According to ML-r2SCAN+rVV10, glassy Ti-N-Si (21 at.% N and 21 at.% Si, balance Ti, mass density 2.115 g cm⁻³) (remark: a learned potential made the glass) has a ΔE_form of -1.0 eV atom⁻¹.
At the ML-r2SCAN+rVV10 level, glassy Te-Se-In-Sb (28 at.% Se, 22 at.% In and 22 at.% Sb, balance Te) (remark: a learned potential made the glass) shows a ΔE_form of -0.3 eV atom⁻¹.
At the ML-r2SCAN+rVV10 level, amorphous Mo90Fe10 oxynitride with 17% N (remark: a learned potential made the glass) shows a ΔE_form of -2.0 eV atom⁻¹.
At the ML-r2SCAN+rVV10 level, glassy Te-Ba-Zn-Se (22 at.% Ba, 17 at.% Zn and 11 at.% Se, balance Te) (remark: a learned potential made the glass) shows a ΔE_form of -0.8 eV atom⁻¹.
According to ML-r2SCAN+rVV10, glassy Sb-Te-Se-Ge (23 at.% Te, 19 at.% Se and 13 at.% Ge, balance Sb) (remark: a learned potential made the glass) has a ΔE_form of 0.0 eV atom⁻¹.
According to ML-r2SCAN+rVV10, glassy zinc calcium tantalum oxide (Zn₀.₇₁Ca₀.₂Ta₀.₀₉O₁.₁₃₅) (remark: a learned potential made the glass) has a ΔE_form of -2.1 eV atom⁻¹.
At the ML-r2SCAN+rVV10 level, glassy SiC₆.₇₅N₀.₅₈₃ (mass density 3.321 g cm⁻³) (remark: a learned potential made the glass) shows a ΔE_form of 0.5 eV atom⁻¹.
According to ML-r2SCAN+rVV10, glassy Ti-H (19 at.% H, balance Ti, mass density 2.246 g cm⁻³) (remark: a learned potential made the glass) has a ΔE_form of 0.0 eV atom⁻¹.
At the ML-r2SCAN level, non-crystalline Cu-Al-Fe-P (13 at.% Al, 10 at.% Fe and 7 at.% P, balance Cu) (remark: a learned potential made the glass) shows a ΔE_form of 0.0 eV atom⁻¹.
According to ML-r2SCAN+rVV10, glassy zirconium niobium lanthanum oxide (Zr₀.₆₉Nb₀.₁₈La₀.₁₃O₂.₀₂₅) (remark: a learned potential made the glass) has a ΔE_form of -3.5 eV atom⁻¹.
At the ML-r2SCAN+rVV10 level, glassy gallium zinc phosphorus oxide (Ga₀.₅₉Zn₀.₃₆P₀.₀₅O₁.₃₇) (remark: a learned potential made the glass) shows a ΔE_form of -1.9 eV atom⁻¹.
According to ML-r2SCAN+rVV10, amorphous Sn16Te53S18Se13 (remark: a learned potential made the glass) has a ΔE_form of 0.0 eV atom⁻¹.
According to ML-r2SCAN+rVV10, amorphous Mg26Se57Te17 (remark: a learned potential made the glass) has a ΔE_form of -0.5 eV atom⁻¹.
According to ML-r2SCAN+rVV10, glassy Bi-Se-Sb (34 at.% Se and 29 at.% Sb, balance Bi) (remark: a learned potential made the glass) has a ΔE_form of -0.1 eV atom⁻¹.
At the ML-r2SCAN+rVV10 level, amorphous Si96B4 oxynitride with 52% N (remark: a learned potential made the glass) shows a ΔE_form of -1.8 eV atom⁻¹.
According to ML-r2SCAN, non-crystalline Cu-Hf-Zr (12 at.% Hf and 11 at.% Zr, balance Cu) (remark: a learned potential made the glass) has a ΔE_form of -0.1 eV atom⁻¹.